Predictions of a model fitted to DFT

C15H9F5N2O2 [P-1, No. 2]
functional: ML-r²SCAN+rVV10
electron effective mass: 7.1 m_e

Ga4Sn3O12 [P-1], (100) surface
functional: ML-r2SCAN meta-GGA
E_vac − E_VBM: 7.47 eV

CaSnS2 [R-3m], interstitial H
functional: an ML model of the study of a defect (r²SCAN+rVV10, against HSE06's band edges)
remark: further charges may be stable
E_form (mid-gap Fermi level, growth conditions favoring the defect): 1.68 eV

face-centered cubic palladium, dilute Pt impurity
functional: ML-r2SCAN meta-GGA
enthalpy of dissolution of the solute from its elemental form: -0.10 eV

CrSr2N3 [P-1, No. 2], C_N, under the most favorable growth conditions for the defect
functional: ML-r²SCAN with HSE06 band edges
remark: further charges may be stable
formation energy with the Fermi level at midgap: 0.84 eV

In(101)/β-YF3-structured YF3(111) interface
functional: ML-r²SCAN+rVV10
remark: this method failed a lab check
W_sep: 0.36 J m⁻²

RhMnSb [Pnma]
functional: ML-r2SCAN meta-GGA
Drude plasma frequency: 3.58 eV

C8H10Br2 [C2/c, No. 15]
functional: ML-r²SCAN+rVV10
hole effective mass mp*: 3.9 m_e